Estimated by a model fitted to DFT

With ML-predicted HSE06, we obtain for Zn occupying one In site immediately neighbouring the Nb-on-In substitution in bixbyite In2O3 (remark: shallow levels aren't counted) a +2/+1 thermodynamic level (from VBM) of 0.19 eV.
Calculations on the P-on-C substitution paired with a single Si vacancy at nearest-neighbour distance in 4H-SiC with ML-predicted HSE06 (remark: shallow levels aren't counted) yield a ε(-2/-3) above the valence band maximum of 2.78 eV.
Calculations on a single Ag atom replacing Zn next to W on the In sublattice in InGaZnO4 [P2/m] (an ordered alloy) with ML-predicted HSE06 (remark: shallow levels aren't counted) yield a +3/+2 thermodynamic level (from VBM) of 0.06 eV.
Calculations on Li on W's site next to N on S's site in bulk 2H-WS2 with surrogate HSE06 (remark: shallow levels aren't counted) yield an energy of the -2/-3 transition above the valence band top of 1.09 eV.
Calculations on the first-neighbour pair formed by an extra H atom between lattice sites and Na at a site normally held by B in zinc-blende BAs with estimated HSE06 (remark: shallow levels aren't counted) yield a 0/-1 ionization level above the VBM of 0.6 eV.
Calculations on Ag on Zr's site next to Sr on Hf's site in HfZrO4 [Pc] (an ordered alloy) with estimated HSE06 (remark: shallow levels aren't counted) yield a +1/0 ionization level above the VBM of 0.6 eV.
With ML-predicted HSE06, we obtain for C at a site normally held by Al directly beside the Ni interstitial in α-Al2O3 (remark: shallow levels aren't counted) a -2/-3 ionization level above the VBM of 6.15 eV.
With ML-estimated HSE06, we obtain for substitutional Fe on the Al sublattice next to O at a N site in wurtzite AlN (remark: shallow levels aren't counted) a E(0/-2) − E_VBM of 5.42 eV.
Calculations on the Sn_Si substitutional defect directly beside Al on the Si sublattice in beta-Si3N4 [P63/m] with ML-predicted HSE06 (remark: shallow levels aren't counted) yield a (-1/-3) level measured from the valence band maximum of 4.64 eV.
Calculations on the first-neighbour pair formed by an extra Co atom between lattice sites and Re occupying one Ga site in wurtzite GaN [P63mc] with ML-predicted HSE06 (remark: shallow levels aren't counted) yield a +1/0 thermodynamic level (from VBM) of 2.39 eV.
Calculations on the Nb-on-Si substitution as a nearest neighbour of the Y_Hf substitutional defect in hafnon, HfSiO4 with estimated HSE06 (remark: shallow levels aren't counted) yield a thermodynamic 0/-1 level above the valence band of 4.94 eV.
Calculations on a vacancy left by a missing As atom and Ga occupying one As site on neighbouring sites in zinc-blende AlAs [F-43m] with ML-predicted HSE06 (remark: shallow levels aren't counted) yield a ε(-1/-3) − E_V of 1.89 eV.
With ML-predicted HSE06, we obtain for a nearest-neighbor pair of tellurium replacing an oxygen atom and a Sn_Si substitution in α-quartz SiO2 (remark: shallow levels aren't counted) a position of the +3/+2 level above the VBM of 0.54 eV.
With ML-estimated HSE06, we obtain for the Cd_Be-Zr_Be complex in wurtzite BeO (remark: shallow levels aren't counted) a transition level for -2/-4 relative to the VBM of 9.48 eV.
Calculations on a pair made of a substitutional Ge dopant and vanadium in an interstitial position in C [Fd-3m] with ML-HSE06 (remark: shallow levels aren't counted) yield a (+/0) CTL above the VBM of 3.42 eV.
With ML-predicted HSE06, we obtain for the Be_Si-Fe_i complex in silicon (remark: shallow levels aren't counted) a thermodynamic 0/-1 level above the valence band of 0.36 eV.
Calculations on Al on Hf's site next to interstitial vanadium (V, which isn't a vacancy) in monoclinic HfO2 [P21/c] with surrogate HSE06 (remark: shallow levels aren't counted) yield a transition level above valence band (+3/+2) of 0.04 eV.
Calculations on the Nb_Zr-Se_O pair in monoclinic ZrO2 with ML-estimated HSE06 (remark: shallow levels aren't counted) yield a location of ε(+1/0) above the valence band edge of 3.72 eV.
Calculations on the Si_As substitutional defect next to one Lu atom in place of a host Ga atom in ZB GaAs with ML-estimated HSE06 (remark: shallow levels aren't counted) yield a transition level above valence band (0/-1) of 0.21 eV.
Calculations on a Ca_B substitution beside C in place of one B atom in h-BN [P63/mmc] with estimated HSE06 (remark: shallow levels aren't counted) yield a transition level above valence band (+1/0) of 1.25 eV.
Calculations on the Ca_Si-N_Si complex in zinc-blende SiGe (an ordered alloy) with ML-estimated HSE06 (remark: shallow levels aren't counted) yield a 0/-1 charge-state transition energy above the VBM of 0.32 eV.
With ML-HSE06, we obtain for W at a site normally held by Sr as a nearest neighbour of Na on the Sr sublattice in tetragonal SrTiO3 (remark: shallow levels aren't counted) a transition level above valence band (0/-1) of 3.37 eV.
Calculations on Al occupying one Ge site paired with La substituting for Ge at nearest-neighbour distance in alpha-quartz GeO2 [P3121] with ML-HSE06 (remark: shallow levels aren't counted) yield a location of ε(-1/-2) above the valence band edge of 3.24 eV.
Calculations on a complex of silicon at an oxygen site and an extra, interstitial hydrogen atom in β-Ga2O3 with ML-HSE06 (remark: shallow levels aren't counted) yield a ε(+5/+3) above the valence band maximum of 1.71 eV.